To the reader: each result here is what a machine-learned model estimates the named functional would give, not a calculation or measurement. Some random noise has been added.

For reference, the ML-r2SCAN energy of segregation (dopant at the optimal interface site minus dopant in the semiconductor) for the Au_i defect at the buried interface of Ti3Rh5-covered Si(110) (remark: an idealized interface) is -2.6 eV.
The entry for InGaAs2 containing the Ta-on-In substitution and an interstitial O atom as nearest neighbours (remark: all defects neutral) records the ML-HSE06 defect-pair binding energy as about 2.0 eV.
Q: What is the ML-HSE06 binding energy (drop in energy from two distant neutral defects to one neutral pair) for an interstitial Nb atom and Ag at an interstitial site in adjacent positions in the hafnon, HfSiO4 lattice? A: about 0.4 eV.
For the binding energy of a complex of Ru occupying one Sn site and a vacant O site at nearest-neighbour separation in litharge-type SnO (remark: all defects neutral), ML-HSE06 yields about 1.3 eV.
